Task: estimate the ML-r²SCAN result for SrAg2Mo2O8 (space group P-3).
Answer: reflectance in the transparent region below the gap 0.095

Task: estimate the ML-r2SCAN+rVV10 result for Cmcm InVO4 (011) grown on 4H SiC (10-10), fit 3.
Answer: shortest distance across the interface 1.63 Å